ML-r2SCAN gives Hf₂Ir₄PdSc₄Sn₃Te₃ (P31m, no. 157) a G-modulus of 56 GPa.